compound  theory  mass density ρm [g/cm³]
amorphous 57.1SiO2–23.6Y2O3–19.3La2O3 (mol%)  an ML model of a learned potential  4.56
amorphous 46La2O3–45.3MgO–8.8TiO2 (mol%)  an ML model of a learned potential  5.29
a-Si0.52Sn0.48O1.505N0.33  an ML model of a learned potential  3.82
amorphous Ge21As10S69  an ML model of a learned potential  2.47